| compound | symmetry | system | method | valence band maximum below the vacuum level [eV] |
|---|---|---|---|---|
| Ti4Si2Ge3O18 | P43212 | (102) surface, from the bulk band edges | ML-DFT-r2SCAN | 8.12 |